Surrogate-model predictions

With ML-estimated r²SCAN+rVV10, we obtain for the tetragonal TiAl(110)/cubic ZrN(100) interface a separation work of 2.01 J/m^2.
With ML-estimated r²SCAN+rVV10, we obtain for the hexagonal Ti<sub>3</sub>Se<sub>4</sub>(10-10)/hexagonal Mg(10-10) interface a separation work of 1 J/m^2.
With ML-estimated r²SCAN+rVV10, we obtain for P63/mmc Ru(10-11) on P3121 IrGe4(10-10) a separation work of 3.35 J/m^2.
Calculations on the CaFe2O4-type SrIn<sub>2</sub>O<sub>4</sub>(001)/tetragonal AuI(001) interface with ML-estimated r²SCAN+rVV10 yield a separation work of 0.4 J/m^2.
With ML-estimated r²SCAN+rVV10, we obtain for the cubic FeRh(110)/hexagonal MoC(10-10) interface a separation work of 4.49 J/m^2.
With ML-estimated r²SCAN+rVV10, we obtain for the hexagonal NiSb(0001)/hexagonal BN(0001) interface (remark: this method failed a lab check: work of separation) a separation work of 0.69 J/m^2.
With ML-estimated r²SCAN+rVV10, we obtain for Ccce AuSn4(001) on Pm-3m YZn(111) a separation work of 2.59 J/m^2.
Calculations on the hexagonal Mo<sub>2</sub>GaC(0001)/rutile RuO<sub>2</sub>(101) interface with ML-estimated r²SCAN+rVV10 yield a separation work of 4.48 J/m^2.